Estimates, from a fitted model

Columns: ML-estimated formation energy [eV/atom]; ML-estimated Debye temperature [K]; ML-estimated CTE [10⁻⁶ K⁻¹]
Br15 Cs6 K1 Mn1 Pd3 -1.45 120 37
FeAl3 -0.28 570 12
K1 V1 0.24 170 30
Cl6 O1 Zn4 -1.48 200 20
Na1 S3 V1 -0.99 240 24
Li0.9In1.1 -0.28 240 27
Au3 F12 Pr1 -1.87 170 19
Cs2 I18 Mn2 Pb3 -0.73 97 29
HgCo 0.19 200 19
EuBr2 -2.38 160 24
Cl6 K1 Rb2 Yb1 (P4/nbm, tetragonal) -2.42 180 26
In2Sn6Ge3Te13Se2 -0.29 170 17
F10 Na4 Zn3 -2.82 400 19
I2 O2 W1 -1.25 170 20
Cs2Ti3N2F8 -3.03 300 16
Be1 I4 Li2 -1.12 140 38
Sm0.5Eu0.5F1.9 -4.05 290 17
Ag0.55Te0.45 -0.09 140 20
F31 Na7 Zr6 (R-3, rhombohedral) -3.74 320 18
Ag3 Hg2 Se6 Ta1 -0.37 140 13
GdFe0.8Co0.2O2.968 -2.78 460 9
Br4 Zr1 -1.58 130 29
Rb3CaO -0.90 130 39
Rb2TlLaCl6 -2.15 140 27